Estimated by a model fitted to DFT

{"formula": "Ca(111)/Ta-ended Ta₂AlC(0001) stack", "xc": "surrogate r2SCAN+rVV10", "remark": "this method has passed no lab check, and failed one on pairs that react", "ideal work of separation (W_sep) [J/m²]": 2.3}
{"formula": "ZrNi₃(101̄0) (P6₃/mmc) deposited on Ca(111) (Fm3̄m)", "xc": "surrogate r2SCAN+rVV10", "separation work [J/m²]": 2.59}
{"formula": "Pt(110) (Fm3̄m) deposited on RuS₂(100) (Pa3̄)", "xc": "surrogate r2SCAN+rVV10", "remark": "this method failed a lab check: work of separation", "separation work [J/m²]": 2.54}
{"formula": "Hf₃Si₂(111) (P4/mbm) deposited on TbVO₄(110) (I4₁/amd)", "xc": "surrogate r2SCAN+rVV10", "remark": "this method failed a lab check: work of separation", "separation work [J/m²]": 2.3}
{"formula": "Au(111) (Fm3̄m) deposited on Ti₃AlC(100) (Pm3̄m)", "xc": "surrogate r2SCAN+rVV10", "separation work [J/m²]": 3.15}
{"formula": "TaAs₂(201̄) (C2/m) deposited on NaInSe₂(112̄0) (R3̄m)", "xc": "surrogate r2SCAN+rVV10", "remark": "this method failed a lab check: work of separation", "separation work [J/m²]": 0.8}
{"formula": "Pm-3m ScPt(110) on Fm-3m AgBr(100)", "xc": "surrogate r2SCAN+rVV10", "remark": "this method failed a lab check: work of separation", "separation work [J/m²]": 1.4}
{"formula": "Cu₂O(111) (Pn3̄m) deposited on InSe(0001) (P6₃/mmc)", "xc": "surrogate r2SCAN+rVV10", "separation work [J/m²]": 0.61}
{"formula": "C2/m Pt3Si(10-1) on F-43m InSb(110)", "xc": "surrogate r2SCAN+rVV10", "remark": "this method failed a lab check: work of separation", "separation work [J/m²]": 1.71}
{"formula": "CuAu(101)/B-ended ScB₂(0001) stack", "xc": "surrogate r2SCAN+rVV10", "remark": "this method has passed no lab check, and failed one on pairs that react", "ideal work of separation (W_sep) [J/m²]": 3.4}
{"formula": "Pd(111)/GaN(112̄0) stack", "xc": "surrogate r2SCAN+rVV10", "remark": "this method failed its lab check", "ideal work of separation (W_sep) [J/m²]": 2.26}
{"formula": "Pm-3m YbPd(110) on Fm-3m Ar(100)", "xc": "surrogate r2SCAN+rVV10", "remark": "this method failed a lab check: work of separation", "separation work [J/m²]": 0.18}
{"formula": "ZrTe(101̄0) (P6̄m2) deposited on ScGe(010) (Cmcm)", "xc": "surrogate r2SCAN+rVV10", "separation work [J/m²]": 1.41}
{"formula": "I-43d Cu15Si4(110) on Fm-3m Na2Se(110)", "xc": "surrogate r2SCAN+rVV10", "remark": "this method failed a lab check: work of separation", "separation work [J/m²]": 1.26}
{"formula": "PdCoO₂(011̄2) (R3̄m) deposited on NbRh₃(111) (Pm3̄m)", "xc": "surrogate r2SCAN+rVV10", "separation work [J/m²]": 2.92}
{"formula": "P4/mmm TaRu(110) on P213 FeSi(100)", "xc": "surrogate r2SCAN+rVV10", "remark": "this method failed a lab check: work of separation", "separation work [J/m²]": 4.92}
{"formula": "NbIr(100) (P4/mmm) deposited on TiSi₂(021) (Cmcm)", "xc": "surrogate r2SCAN+rVV10", "separation work [J/m²]": 4.48}
{"formula": "LaZn(100) (Pm3̄m) deposited on Si(100) (Fd3̄m)", "xc": "surrogate r2SCAN+rVV10", "remark": "this method failed a lab check: work of separation", "separation work [J/m²]": 3.73}
{"formula": "TiB₂(101̄1) (P6/mmm) deposited on PtSi(101) (Pnma)", "xc": "surrogate r2SCAN+rVV10", "separation work [J/m²]": 3.04}
{"formula": "Sb(0001) on Nb2O5(111) (B-type pentoxide structure)", "xc": "surrogate r2SCAN+rVV10", "remark": "this method failed a lab check: a work of adhesion's change between two substrates", "ideal work of separation (W_sep) [J/m²]": 0.31}
{"formula": "Cmcm LaRh(001) on P6/mmm LaCu2(0001)", "xc": "surrogate r2SCAN+rVV10", "separation work [J/m²]": 2.54}
{"formula": "R-3m Bi(0001) on Fm-3m Yb(100)", "xc": "surrogate r2SCAN+rVV10", "separation work [J/m²]": 1.27}
{"formula": "Pb(111)/Pt-ended PtCoO₂(0001) stack", "xc": "surrogate r2SCAN+rVV10", "remark": "this method has passed no lab check, and failed one on pairs that react", "ideal work of separation (W_sep) [J/m²]": 3.54}
{"formula": "Ti(0001) (P6₃/mmc) deposited on ZrTe(101̄1) (P6̄m2)", "xc": "surrogate r2SCAN+rVV10", "separation work [J/m²]": 3.22}
{"formula": "Li(100) (Im3̄m) deposited on TaAs₂(101̄) (C2/m)", "xc": "surrogate r2SCAN+rVV10", "separation work [J/m²]": 2.02}
{"formula": "HfSi(001) (Pnma) deposited on AlTi₄N₃(0001) (P6₃/mmc)", "xc": "surrogate r2SCAN+rVV10", "separation work [J/m²]": 3.95}
{"formula": "Pa-3 MgSe2(100) on P213 RuSi(100)", "xc": "surrogate r2SCAN+rVV10", "separation work [J/m²]": 1.67}
{"formula": "Ba(110) on MgB2(10−11) (aluminium diboride structure)", "xc": "surrogate r2SCAN+rVV10", "remark": "this method has passed no lab check, and failed one on pairs that react", "ideal work of separation (W_sep) [J/m²]": 1.57}
{"formula": "InGaO₃(0001) (P6₃/mmc) deposited on GeSb₂Te₄(0001) (R3̄m)", "xc": "surrogate r2SCAN+rVV10", "separation work [J/m²]": 0.33}
{"formula": "BAs(100) (F4̄3m) deposited on TiO₂(110) (P4₂/mnm)", "xc": "surrogate r2SCAN+rVV10", "separation work [J/m²]": 0.94}
{"formula": "K₂Pt(111) (Fm3̄m) deposited on CaF₂(111) (Fm3̄m)", "xc": "surrogate r2SCAN+rVV10", "separation work [J/m²]": 0.27}
{"formula": "Sb₂Se₃(100) (Pnma) deposited on LiF(100) (Fm3̄m)", "xc": "surrogate r2SCAN+rVV10", "separation work [J/m²]": 0.2}